Surrogate-model predictions

A substitutional scandium impurity at the silicon site next to cobalt in an interstitial position (Sc_Si–Coᵢ) in 4H-SiC [#186] was studied in ML-estimated HSE06, where its binding energy Eb (Fermi energy at the conduction band edge, positive = bound) equals 0.49 eV. Within surrogate HSE06, substitutional ruthenium next to nitrogen in an interstitial position (Ru_Ge–Nᵢ) in Ge-I is found to have a binding energy Eb ((Ru_Ge-Nᵢ)× formed from Ru_Ge× + Nᵢ×, positive = bound) of 1.22 eV. Within ML-predicted HSE06, a substitutional silicon impurity at the gallium site next to a vacant gallium site (Si_Ga–Va_Ga) in wurtzite GaN [#186] is found to have a binding energy Eb (neutral pair from neutral constituents, positive = bound) of 2.66 eV. Within ML-predicted HSE06, a substitutional tin impurity at the titanium site next to fluorine in an interstitial position (Sn_Ti–Fᵢ) in anatase TiO₂ (remark: shallow levels aren't counted) is found to have a (−/0) CTL below the CBM of 2.56 eV. A substitutional beryllium impurity at the aluminum site next to a substitutional phosphorus impurity at the oxygen site (Be_Al–P_O) in alpha-Al₂O₃ was studied in ML-estimated HSE06 (remark: shallow levels aren't counted), where its (0/2+) CTL above the VBM equals 2.79 eV. A substitutional potassium impurity at the hafnium site next to a substitutional magnesium impurity at the hafnium site (K_Hf–Mg_Hf) in ferroelectric orthorhombic HfO₂ was studied in ML-HSE06, where its binding energy Eb (neutral pair from neutral constituents, positive = bound) equals 1.86 eV. Within ML-estimated HSE06, a substitutional gallium impurity at the zirconium site next to a substitutional tellurium impurity at the oxygen site (Ga_Zr–Te_O) in monoclinic ZrO₂ is found to have a binding energy Eb (Fermi energy at the conduction band edge, positive = bound) of 1.4 eV. Within ML-predicted HSE06, a substitutional indium impurity at the gallium site next to a substitutional selenium impurity at the oxygen site (In_Ga–Se_O) in beta-Ga₂O₃ [#12] is found to have a binding energy Eb ((In_Ga-Se_O)× formed from In_Ga× + Se_O×, positive = bound) of -0.1 eV. Within ML-estimated HSE06, Ca on Y's site next to Mo on Y's site in cubic Y2O3 [Ia-3] is found to have a binding energy Eb ((Ca_Y-Mo_Y)′ formed from Ca_Y′ + Mo_Y×, positive = bound) of 0.13 eV. Substitutional palladium next to nickel in an interstitial position (Pd_Si–Niᵢ) in diamond cubic Si [#227] was studied in ML-HSE06, where its binding energy Eb ((Pd_Si-Niᵢ)′ formed from Pd_Si′ + Niᵢ×, positive = bound) equals 0.53 eV. Hf migration by the interstitial mechanism in GaAs [F-43m] (zinc-blende, charge +4) was studied in ML-estimated r2SCAN, where its migration barrier equals 2.02 eV. A substitutional niobium impurity at the indium site next to hydrogen in an interstitial position (Nb_In–Hᵢ) in bixbyite In₂O₃ [#206] was studied in ML-estimated HSE06, where its binding energy Eb ((Nb_In-Hᵢ)• formed from Nb_In•• + Hᵢ• + 2 e⁻, positive = bound) equals -0.47 eV. Ta migration by the interstitial mechanism in ZnS [F-43m] (zinc-blende, charge +1) was studied in ML-estimated r2SCAN, where its migration barrier equals 1.01 eV. A substitutional arsenic impurity at the nitrogen site next to a substitutional scandium impurity at the aluminum site (As_N–Sc_Al) in wurtzite AlN was studied in ML-estimated HSE06, where its binding energy Eb ((As_N-Sc_Al)••• formed from As_N••• + Sc_Al×, positive = bound) equals 0.58 eV. Ba on Si's site next to C on O's site in α-quartz SiO2 [P3221] was studied in ML-HSE06, where its binding energy Eb ((Ba_Si-C_O)′′′′ formed from Ba_Si′′ + C_O′′, positive = bound) equals -2.12 eV. Within ML-predicted HSE06, Ba on In's site next to Li on Ga's site in InGaZnO4 [P2/m] (an ordered alloy) is found to have a binding energy Eb ((Ba_In-Li_Ga)′ formed from Ba_In′ + Li_Ga×, positive = bound) of 0.73 eV. Within surrogate HSE06, a substitutional sulfur impurity at the nitrogen site next to a vacant silicon site (S_N–Va_Si) in sinoite (Si₂N₂O) is found to have a binding energy Eb ((S_N-Va_Si)′′′ formed from S_N• + Va_Si′′′′, positive = bound) of 4.69 eV. A substitutional germanium impurity at the copper site next to a substitutional titanium impurity at the copper site (Ge_Cu–Ti_Cu) in cuprite (Cu₂O) was studied in surrogate HSE06, where its binding energy Eb ((Ge_Cu-Ti_Cu)× formed from Ge_Cu× + Ti_Cu×, positive = bound) equals 0.68 eV. Se on P's site next to interstitial H in zinc-blende GaP [F-43m] was studied in ML-estimated HSE06, where its binding energy Eb (Fermi energy at the conduction band edge, positive = bound) equals 0.8 eV. Within ML-predicted HSE06, a substitutional magnesium impurity at the silicon site next to beryllium in an interstitial position (Mg_Si–Beᵢ) in beta-Si₃N₄ [#176] is found to have a binding energy Eb ((Mg_Si-Beᵢ)′′ formed from Mg_Si′′ + Beᵢ×, positive = bound) of 0.48 eV. A substitutional nitrogen impurity at the phosphorus site next to a substitutional rhenium impurity at the indium site (N_P–Re_In) in zinc-blende InP [#216] was studied in ML-estimated HSE06, where its binding energy Eb ((N_P-Re_In)•• formed from N_P× + Re_In••, positive = bound) equals -0.02 eV.